Surrogate-model predictions

{"compound": "P-31c Ti6O(0001) on F-43m CuI(111)A", "method": "ML-estimated r2SCAN+rVV10", "remark": "this method failed a lab check: work of separation", "work per unit area to separate the interface into two free surfaces [J/m²]": 1.48}
{"compound": "Nb(110) coating on KMgF3(110) (cubic perovskite structure)", "method": "ML-estimated r2SCAN+rVV10", "remark": "this method failed a lab check: a work of adhesion's change between two substrates", "reversible work per unit area to separate the interface into two free surfaces [J/m²]": 0.74}
{"compound": "AgMg(110) coating on Ni2B(101) (CuAl2 structure)", "method": "ML-estimated r2SCAN+rVV10", "remark": "this method has passed no lab check, and failed one on pairs that react", "reversible work per unit area to separate the interface into two free surfaces [J/m²]": 2.96}
{"compound": "cubic YPd3(111)/hexagonal Re(10-11) stack", "method": "ML-estimated r2SCAN+rVV10", "work per unit area to separate the interface into two free surfaces [J/m²]": 4.14}
{"compound": "rhombohedral Bi4Se3(0001)/tetragonal Bi2O2Se(101) stack", "method": "ML-estimated r2SCAN+rVV10", "remark": "this method failed a lab check: work of separation", "work per unit area to separate the interface into two free surfaces [J/m²]": 0.35}
{"compound": "orthorhombic AuSn4(010)/L12 ScRh3(110) stack", "method": "ML-estimated r2SCAN+rVV10", "work per unit area to separate the interface into two free surfaces [J/m²]": 3.45}
{"compound": "cubic LaTe(100)/orthorhombic LaAsTe(101) stack", "method": "ML-estimated r2SCAN+rVV10", "remark": "this method failed a lab check: work of separation", "work per unit area to separate the interface into two free surfaces [J/m²]": 0.89}
{"compound": "Fm-3m VN(100) on C2/m BiSe2(100)", "method": "ML-estimated r2SCAN+rVV10", "remark": "this method failed a lab check: work of separation", "work per unit area to separate the interface into two free surfaces [J/m²]": 0.97}
{"compound": "hexagonal LaCu2(0001)/cubic Nb3Pt(111) stack", "method": "ML-estimated r2SCAN+rVV10", "work per unit area to separate the interface into two free surfaces [J/m²]": 4.08}
{"compound": "R-3m PtCoO2(0001) on I-42d CuInS2(103)", "method": "ML-estimated r2SCAN+rVV10", "remark": "this method failed a lab check: work of separation", "work per unit area to separate the interface into two free surfaces [J/m²]": 3.4}
{"compound": "defect chalcopyrite ZnAl2Se4(100)/tetragonal Bi2OS2(001) stack", "method": "ML-estimated r2SCAN+rVV10", "work per unit area to separate the interface into two free surfaces [J/m²]": 0.22}
{"compound": "hexagonal Nb4AlC3(0001)/hexagonal BaNiO3(10-10) stack", "method": "ML-estimated r2SCAN+rVV10", "remark": "this method failed a lab check: work of separation", "work per unit area to separate the interface into two free surfaces [J/m²]": 3.54}
{"compound": "rhombohedral RbLuO2(0001)/palmierite-type Ba3V2O8(0001) stack", "method": "ML-estimated r2SCAN+rVV10", "work per unit area to separate the interface into two free surfaces [J/m²]": 0.69}
{"compound": "Pm-3m SmRh(100) on P42/mnm SnO2(101)", "method": "ML-estimated r2SCAN+rVV10", "remark": "this method failed a lab check: work of separation", "work per unit area to separate the interface into two free surfaces [J/m²]": 3.93}
{"compound": "hexagonal Pt2Ge(11-21)/trigonal GeO2(10-10) stack", "method": "ML-estimated r2SCAN+rVV10", "remark": "this method failed a lab check: work of separation", "work per unit area to separate the interface into two free surfaces [J/m²]": 2.16}
{"compound": "D019 Ti3Al(20-21)/hexagonal Ho(10-10) stack", "method": "ML-estimated r2SCAN+rVV10", "work per unit area to separate the interface into two free surfaces [J/m²]": 2.87}
{"compound": "Re(0001) coating on YVO4(110) (zircon structure)", "method": "ML-estimated r2SCAN+rVV10", "remark": "this method failed a lab check: a work of adhesion's change between two substrates", "reversible work per unit area to separate the interface into two free surfaces [J/m²]": 1.14}
{"compound": "monoclinic As2Te3(100)/orthorhombic CaZrO3(010) stack", "method": "ML-estimated r2SCAN+rVV10", "work per unit area to separate the interface into two free surfaces [J/m²]": 0.33}
{"compound": "α-Co2Si(100)/rhombohedral CdCN2(01-12) stack", "method": "ML-estimated r2SCAN+rVV10", "remark": "this method failed a lab check: work of separation", "work per unit area to separate the interface into two free surfaces [J/m²]": 1.92}
{"compound": "hexagonal WB2(0001)/cubic ScSb(100) stack", "method": "ML-estimated r2SCAN+rVV10", "work per unit area to separate the interface into two free surfaces [J/m²]": 2.9}
{"compound": "orthorhombic ZrSi(001)/cubic MgSe(100) stack", "method": "ML-estimated r2SCAN+rVV10", "remark": "this method failed a lab check: work of separation", "work per unit area to separate the interface into two free surfaces [J/m²]": 0.86}
{"compound": "palmierite-type Ba3P2O8(0001)/orthorhombic BiTaO4(010) stack", "method": "ML-estimated r2SCAN+rVV10", "work per unit area to separate the interface into two free surfaces [J/m²]": 0.72}
{"compound": "orthorhombic YGe(001)/cubic SrTl(110) stack", "method": "ML-estimated r2SCAN+rVV10", "work per unit area to separate the interface into two free surfaces [J/m²]": 1.24}
{"compound": "full-Heusler Co2MnGe(110)/cubic CeO2(110) stack", "method": "ML-estimated r2SCAN+rVV10", "remark": "this method failed a lab check: work of separation", "work per unit area to separate the interface into two free surfaces [J/m²]": 2.34}